crystal; symmetry; method; result
MnFeSc2O6 (manganese iron scandium oxide); P31m; ML-r2SCANh; electronic contribution to the dielectric constant 5.1
CrP2O7; Pc; ML-HSE06; electronic contribution to the dielectric constant 3.7
BaAs2Ge; C2/m; ML-r2SCAN and r2SCAN+rVV10; electronic contribution to the dielectric constant 11
BaAl2Se2S2; Cccm; ML-r²SCAN; ε∞ (r2SCAN) 4.4
BeCdGe2P4; I-4; ML-r2SCANh; electronic contribution to the dielectric constant 10
LiBe4H3(BH4)6; P-4; ML-r²SCAN; ε∞ (r2SCAN) 2.4
HgRh2Se4 (mercury rhodium selenide); Fd-3m; ML-r²SCAN; ε∞ (r2SCAN) 17
Al5As4P; I-4m2; ML-r²SCAN; electronic contribution to the dielectric constant 8.0
Cs2K2ZnAs2 (cesium potassium zinc arsenide); R-3m; ML-HSE06; electronic contribution to the dielectric constant 4.6
RhScO3; R-3; ML-r²SCAN; ε∞ (r2SCAN) 7.0
FrRb6CaF9 (francium rubidium calcium fluoride); R3m; ML-HSE06; electronic contribution to the dielectric constant 2.0
SmBS3; Pna21; ML-HSE06; electronic contribution to the dielectric constant 5.8
Sr2YSbO6; P4/ncc; ML-r²SCAN; electronic contribution to the dielectric constant 3.7
Ag2CdSiS2Se2; C2; ML-r²SCAN; ε∞ (r2SCAN) 6.4
CsRbNaAs (cesium rubidium sodium arsenide); P-3m1; ML-HSE06; electronic contribution to the dielectric constant 6.1
MgSnI6 (magnesium tin iodide); P-3m1; ML-r²SCAN; ε∞ (r2SCAN) 4.9
Rb2P2Se6; Immm; ML-HSE06; electronic contribution to the dielectric constant 4.7
C13H11BrF3NO4; P-1; ML-r²SCAN; ε∞ (r2SCAN) 2.7
KVCl3 (potassium vanadium chloride); P63/mmc; ML-HSE06; electronic contribution to the dielectric constant 2.9
Ba2CaAl2N4 (barium calcium aluminum nitride); C2/c; ML-r²SCAN; ε∞ (r2SCAN) 5.7
Ca2SnO4 (calcium tin oxide); P21/c; ML-r²SCAN; ε∞ (r2SCAN) 3.6
CuZrO3 (copper zirconium oxide); P21/m; ML-r²SCAN; ε∞ (r2SCAN) 5.3
Bi2FePdO6 (bismuth iron palladium oxide); R3; ML-r²SCAN; electronic contribution to the dielectric constant 11
CdMgTe2 (cadmium magnesium telluride); P3m1; ML-HSE06; electronic contribution to the dielectric constant 5.9
Ca4SiO2; C2/m; ML-HSE06; electronic contribution to the dielectric constant 9
Rb2Li2ThTe4 (rubidium lithium thorium telluride); C2/m; ML-HSE06; electronic contribution to the dielectric constant 5.3
Na3AgCu4O8 (sodium silver copper oxide); Pmm2; ML-HSE06; electronic contribution to the dielectric constant 5.2
Ta2WO5I6; C2; ML-r²SCAN; ε∞ (r2SCAN) 6.5
KNaLiVO4; Cmc21; ML-r²SCAN; ε∞ (r2SCAN) 2.7
Li6Mn2ON2S; Pc; ML-r²SCAN; electronic contribution to the dielectric constant 5.5
Ba9AlIn2As3P6; P21/c; ML-r²SCAN; ε∞ (r2SCAN) 8
Ba8ZrBe2Ni2O14; P2/c; ML-r2SCAN and HSE06; electronic contribution to the dielectric constant 3.8